Machine-learning estimates, not calculations

crystal & symmetry & case & theory & remark & result \\
\hline
monoclinic ZrO2 & - & nearest-neighbour configuration of Be occupying one Zr site and the C_O substitutional defect & ML-HSE06 & shallow levels aren't counted & ε(+2/0) − E_V 3.57 eV \\
monoclinic HfO2 & - & P on O's site next to Si on Hf's site & surrogate HSE06 & shallow levels aren't counted & +5/+3 thermodynamic level (from VBM) 1.9 eV \\
corundum (Al2O3) & - & nearest-neighbour pair of Ti at a site normally held by Al and the Cu_i defect & surrogate HSE06 & shallow levels aren't counted & ε(+1/0) above the valence band maximum 5.34 eV \\
cubic Sc2O3 & Ia-3 & Ag_Sc-Be_i pair & ML-estimated HSE06 & shallow levels aren't counted & 0/-2 level relative to the VBM 5.29 eV \\
C & Fd-3m & O on C's site next to interstitial Cu & ML-predicted HSE06 & shallow levels aren't counted & energy of the 0/-1 transition above the valence band top 3.2 eV \\
wurtzite ZnO & P63mc & substitutional Be on the Zn site and S substituting for O on neighbouring sites & estimated HSE06 & shallow levels aren't counted & location of ε(+1/0) above the valence band edge 0.37 eV \\
quartz-type GeO2 & - & complex of Li substituting for Ge and F substituting for O at nearest-neighbour separation & estimated HSE06 & shallow levels aren't counted & energy of the 0/-1 transition above the valence band top 2.51 eV \\
diamond cubic Si & - & first-neighbour pair formed by F occupying one Si site and one Co atom in an interstitial position & ML-predicted HSE06 & shallow levels aren't counted & +1/0 charge-state transition energy above the VBM 0.33 eV \\
hexagonal La2O3 & - & Si on La's site next to interstitial H & surrogate HSE06 & shallow levels aren't counted & transition level for +2/0 relative to the VBM 3.14 eV \\
h-BN & P63/mmc & single Zn atom replacing B and N at a site normally held by B on neighbouring sites & ML-predicted HSE06 & shallow levels aren't counted & location of ε(+1/0) above the valence band edge 1.55 eV \\
wurtzite GaN & - & Sr atom occupying a Ga site beside P replacing a N atom & ML-HSE06 & shallow levels aren't counted & ε(+4/+1) referenced to the valence band edge 0.48 eV \\
2H-WSe2 & - & nearest-neighbor pair of Zn in place of one W atom and Ge on the W site & ML-predicted HSE06 & shallow levels aren't counted & ε(-2/-3) − E_V 1.24 eV \\
rutile (TiO2) & - & complex of substitutional S on the O sublattice and an Y_Ti substitution & ML-HSE06 & shallow levels aren't counted & E(+1/-1) − E_VBM 1.61 eV \\
ZrSiO4 & I41/amd & nearest-neighbor pair of a cobalt atom at an interstitial site and substitutional fluorine on the oxygen sublattice & ML-HSE06 & shallow levels aren't counted & transition level above valence band (+4/+3) 0.27 eV \\
wurtzite AlN & - & first-neighbour pair formed by the Na_i defect and a single Ba atom replacing Al & surrogate HSE06 & shallow levels aren't counted & transition level for +1/0 relative to the VBM 1.16 eV \\
fluorite CaF2 & - & substitutional lithium on the calcium sublattice paired with silicon in place of one calcium atom & ML-predicted HSE06 & shallow levels aren't counted & location of ε(+2/+1) above the valence band edge 0.83 eV \\
alpha-BeO & - & iodine substituting for oxygen beside copper substituting for beryllium & ML-estimated HSE06 & shallow levels aren't counted & +3/+2 charge-state transition energy above the VBM 0.24 eV \\
B1 MgO & - & Ti_Mg-Y_Mg complex & estimated HSE06 & shallow levels aren't counted & E(+1/0) − E_VBM 6.2 eV \\
bixbyite In2O3 & - & single Ca atom replacing In with a vacancy on the In sublattice as its nearest neighbour & ML-estimated HSE06 & shallow levels aren't counted & E(0/-1) − E_VBM 1.48 eV \\
rhombohedral LaAlO3 & - & hafnium on the lanthanum site paired with an iron interstitial & ML-predicted HSE06 & shallow levels aren't counted & ε(+5/+4) above the valence band maximum 0.42 eV \\
zinc-blende InP & - & As on In's site next to C on P's site & surrogate HSE06 & shallow levels aren't counted & 0/-1 ionization level above the VBM 1.21 eV \\
zinc-blende GaAs & F-43m & complex of a vacant As site and an extra, interstitial Li atom & ML-predicted HSE06 & shallow levels aren't counted & ε(+2/0) referenced to the valence band edge 0.52 eV \\
tetragonal SrTiO3 & - & complex of substitutional Mg on the Sr sublattice and P substituting for Ti & estimated HSE06 & shallow levels aren't counted & transition level above valence band (+1/-1) 3.3 eV \\
3C-SiC & - & substitutional germanium on the carbon sublattice beside substitutional fluorine on the silicon sublattice & ML-predicted HSE06 & shallow levels aren't counted & 0/-1 ionization level above the VBM 1.93 eV \\